Estimates, from a fitted model

ML-estimated band-gap energy [eV]
Ga₁.₇Li₀.₂₆Se₂.₇₄ = 2.45
SnTi₂Se₆ = 0.27
EuV₂SbO₈ = 2.12
Bi₁.₇₃Sb₀.₂₇Te₃ = 0.16
Sc0.38Al0.62N = 4.45
nitrogen trifluoride = 9.68
SrIn₄Se₇ = 2.03
K₂PbF₄ = 5.40